Calculated results with some random noise added

| crystal | symmetry | case | functional | remark | result |
|---|---|---|---|---|---|
| HfZrO4 | Pc | Ta on Hf's site next to a vacancy of O, an ordered alloy | approximate HSE06 | - | binding energy (positive if they attract) (Ta_Hf(+1) + v_O(+2) → Ta_Hf–v_O(+3)) -0.07 eV |
| monoclinic hafnium oxide | - | (Sc_{Hf}–Ti_{Hf}) defect complex | approximate HSE06 | - | binding energy (positive if they attract) (Sc_Hf(-1) + Ti_Hf(-1) → Sc_Hf–Ti_Hf(-2)) -0.35 eV |
| GaN (gallium nitride) | - | (Li_{Ga}–Li_{Ga}) defect complex | approximate HSE06 | the host may rearrange around Li_Ga–Li_Ga(0) | binding energy (positive if they attract) (Fermi level at the valence band's top) 1.54 eV |
| beta-gallium oxide | #12 | (Hf_{Ga}–Ti_{Ga}) defect complex | approximate HSE06 | - | binding energy (positive if they attract) (Hf_Ga(+1) + Ti_Ga(+1) → Hf_Ga–Ti_Ga(+2)) -0.25 eV |
| 4H-silicon carbide | #186 | (Mg_{Si}–Mg_{Si}) defect complex | approximate HSE06 | Mg_Si–Mg_Si can rearrange into a lower defect | binding energy (positive if they attract) (Mg_Si(0) + Mg_Si(0) → Mg_Si–Mg_Si(0)) 0.54 eV |
| monoclinic zirconia | - | (Al_{Zr}–Al_{Zr}) defect complex | approximate HSE06 | - | binding energy (positive if they attract) (Al_Zr(-1) + Al_Zr(-1) → Al_Zr–Al_Zr(-2)) 0.05 eV |
| Ge (germanium) | - | (As_{Ge}–As_{Ge}) defect complex | approximate HSE06 | - | binding energy (positive if they attract) (Fermi level at the valence band's top) -0.44 eV |